Values estimated by a neural network for real and hypothetical materials (not first-principles results):

Within ML-r2SCAN+rVV10, CH3NH3Na2ScSi(AlF4)2F6 in R3m, No. 160 is found to have a bulk modulus B_0 of 39.0 GPa.

Within ML-r²SCAN, Ir3Ni7Sn4 in C2/m is found to have a free-carrier plasma frequency of 2.92 eV.

A N-on-Be antisite in Be4ThN4 in P4/nbm, No. 125 was studied in ML-r2SCAN with HSE06 band edges (remark: further charges may be stable), where its (0/1+) CTL above the VBM equals 1.24 eV.

TiSn(AsO4)2 in P2_1/m, No. 11 (300 K) was studied in ML-r²SCAN, where its isotopically pure lattice thermal conductivity equals 2.75 W/m-K.

Within ML-r2SCAN+rVV10, amorphous Si84Cr10Al6 oxynitride with 6% N (remark: a learned potential made the glass) is found to have a dens. of 2.45 g cm⁻³.

InAs0.3125P0.6875/In0.25Al0.125Ga0.625As0.1875Sb0.8125 on Hg0.5Cd0.5S(110) was studied in ML-HSE06 + spin-orbit coupling (remark: this method failed a lab check), where its conduction band offset ΔE_c (positive if lower in the first layer) equals 0.52 eV.

TiS3 monolayer in contact with TiN (110) was studied in ML-r2SCAN+rVV10, where its unrelaxed work of separation W_sep equals 2.75 J/m².

two-layer MnBi2Se4 was studied in ML-r2SCAN+rVV10 (remark: this method failed a lab check), where its work of separation W_sep equals 0.296 J/m².

Within ML-r²SCAN, Pt9AuSn2 in P4/mmm is found to have an elastic shear modulus of 54 GPa.

Within an ML model of a dielectric-dependent hybrid + spin-orbit coupling, SrGeO3/AgTaO3 on LaAlO3(001) (remark: this method failed a lab check) is found to have a valence band offset ΔE_v (positive if lower in the second layer) of -0.76 eV.

Cu3VTe3Se in R3m, No. 160 was studied in ML-r²SCAN, where its elastic shear modulus equals 22.3 GPa.

Within ML-r²SCAN, Mn10SiGeB4 in Cm is found to have a formation energy from the elements of -0.26 eV/atom.

Cu5Si2NiAu in I-4m2 was studied in ML-r²SCAN, where its estimated VBM–CBM gap equals 0.00 eV.

Within ML-HSE, Sr4Yb2NbVO12 in P-4, No. 81 is found to have a high-frequency dielectric constant ε_∞ of 4.08.

Within ML-RPBE, the (001) face of MnRh2Au2Zn2 in P4mm, No. 99 is found to have a RPBE-calculated hydrogen adsorption energy ΔE_H* of 0.16 eV.

Within ML-r²SCAN, Na3AlF6 in R3, No. 146 is found to have an ε(0) of 5.61.

The (20-21) surface of SrFe5 in P6/mmm was studied in ML-r²SCAN, where its surface energy γ equals 1.35 J/m².

Zr6ZnTeO18 in R3m, No. 160 was studied in ML-r²SCAN, where its estimated VBM–CBM gap equals 2.94 eV.

Ba vacancy in Ba4Ca2MgPtO12 in R-3c (in the growth that favours it most) was studied in ML-r2SCAN with HSE06 band edges (remark: further charges may be stable), where its formation energy ΔE_f with the Fermi level at the center of the bandgap equals 2.41 eV.

Within ML-r2SCAN+rVV10, arsenene monolayer in contact with Ru (10-10) is found to have an unrelaxed work of separation W_sep of 3.56 J/m².

The (011) face of MgNi in Cmcm, No. 63 was studied in an ML model of the study of adsorption in HSE06 (starting from r2SCAN's structures), where its E_ads(O) from HSE06 equals -1.06 eV.

amorphous Ge0.16Si0.11Sb0.51Te0.22 was studied in ML-r2SCAN+D3 (remark: a learned potential made the glass), where its energy of formation (E_form) equals 0.06 eV/atom.

In2Ni16WO20 in P321, No. 150 was studied in ML-r²SCAN, where its ε_elec from r2SCAN equals 6.91.

Within ML-r2SCAN on a learned potential's paths, Sc_i diffusion in Sr3ScAs3 in Pnma, No. 62 (path: the easiest) is found to have a migration energy of 0.96 eV.

Within ML-r2SCAN+rVV10 with HSE06 band edges, I4/m Nb5Te4(110) on Pna21 MgSiN2(010), fit 2 (remark: this method failed a lab check) is found to have an electron barrier height of 2.89 eV.

Within ML-r2SCAN with HSE06 band edges, a B self-interstitial in CrB2O6 in Ibam, No. 72 (in the growth environment that most promotes this defect) (remark: further charges may be stable) is found to have a formation energy ΔE_f with the Fermi level at the center of the bandgap of 2.15 eV.

Within ML-HSE, Li3YTeSeS4 in P-1, No. 2 is found to have a high-frequency dielectric constant ε_∞ of 6.84.

cubic RbCl (100)/trigonal Se (10-10) was studied in ML-r2SCAN+rVV10 with HSE06 band edges, where its valence band offset ΔE_v (positive if lower in the substrate) equals -1.88 eV.

Bi on Pb's site in Pb5Zr4TiO15 in Cm was studied in ML-r2SCAN with HSE06 band edges (remark: further charges may be stable), where its (0/1+) CTL above the VBM equals 3.32 eV.

Ru incorporated on the Ga sublattice in GaAlSb2 in P-4m2, No. 115 was studied in ML-r2SCAN+rVV10 with HSE06 band edges (remark: further charges may be stable), where its (1−/0) CTL above the VBM equals 0.61 eV.

Within ML-r2SCAN+rVV10, NaBeRbBr4 in P2_1/m, No. 11 is found to have an electron band mass of 0.35 m₀.

I41/a CaWO4(112) on R-3m RbSmSe2(10-14) was studied in ML-r2SCAN+rVV10 with HSE06 band edges (remark: 4f levels left out), where its valence band offset ΔE_v (positive if lower in the substrate) equals -3.27 eV.